# Predictions of a model fitted to DFT for known or invented materials (not first-principles results)

SrScMoF8 [C2, no. 5] | ML-HSE06 | electronic permittivity: 2.08
Ba4Ac4ScAl3O16 [P-1, no. 2] | ML-r2SCAN | electronic permittivity by r2SCAN: 4.06
LiLa2SbO6 [P21/c, no. 14] | ML-r2SCAN | electronic permittivity: 4.08
HfSeO4 [Pna21, no. 33] | ML-r2SCAN | electronic permittivity by r2SCAN: 3.85
Mn2(SO4)3 [P-1, no. 2] | ML-HSE06, on the structure from r²SCAN+U | electronic permittivity: 3.09
Sr6MnO8 [Fm-3m, no. 225] | ML-r²SCAN+U and HSE06 | electronic permittivity: 3.52
Cs3K7BaMg6Sb8 [I-42m, no. 121] | ML-r2SCAN | electronic permittivity: 6.89
Li3AlN2 [Ia-3, no. 206] | ML-HSE06 | electronic permittivity: 4.11
MgScO(AlO3) [Pnma, no. 62] | ML-r2SCAN | electronic permittivity by r2SCAN: 3.52
Ba2NdAlO5 [P21] | ML-HSE06 | electronic permittivity: 3.51
RbNa2ZrF8 [P2/m] | ML-r2SCAN | electronic permittivity by r2SCAN: 2.05
CaBe7H16 [I-4c2] | ML-r2SCAN | electronic permittivity: 2.93
Mn3Nb6O11 [P-3m1] | ML-r2SCAN | electronic permittivity by r2SCAN: 7.87
La2CuO4 [I4/mmm, no. 139] | ML-r²SCAN and HSE06 | electronic permittivity: 4.80
KSbF6 [R-3, no. 148] | ML-r2SCAN | electronic permittivity: 1.97
Ca2AuP [Fm-3m, no. 225] | ML-r2SCAN | electronic permittivity: 28.0
Sr2Co(PO4)2 [P21/c] | ML-HSE06 | electronic permittivity: 2.70
Ra2CdTeS2O4 [P1] | ML-r2SCAN | electronic permittivity by r2SCAN: 4.40
Sr2AsCl [I41/amd, no. 141] | ML-HSEsol | electronic permittivity: 5.07
SnV6O12 [P-1, no. 2] | ML-r²SCAN+U and HSE06 | electronic permittivity: 6.35
Lu2ScAlO6 [P21/c] | ML-HSE06 | electronic permittivity: 3.92
ordered Ba0.5Ca0.5NaAs [P1, no. 1] | ML-r²SCAN0 | electronic permittivity: 6.58
CsRbHgI5 [R3, no. 146] | ML-r2SCAN | electronic permittivity by r2SCAN: 4.43
Na2I3 [C2/m] | ML-r2SCAN | electronic permittivity: 3.73
Na6VF8 [Fm-3m, no. 225] | ML-HSE06 | electronic permittivity: 1.88
FrRb7Sc4Cu4P8 [R-3m, no. 166] | ML-r2SCAN | electronic permittivity by r2SCAN: 6.24
BaSm2PtO5 [P4/mbm] | ML-HSE06 | electronic permittivity: 4.78
ZrSiBi2O7 [P32] | ML-r²SCANh | electronic permittivity: 4.53
BiGeS [Pca21, no. 29] | ML-HSE06 | electronic permittivity: 14.8
Pr3Si2S8Cl [C2/c, no. 15] | ML-r2SCAN | electronic permittivity by r2SCAN: 5.55
NaAlO2 [P41212, no. 92] | ML-r2SCAN | electronic permittivity: 2.45
Ag3IrO4 [P4122, no. 91] | ML-r2SCAN | electronic permittivity by r2SCAN: 12.7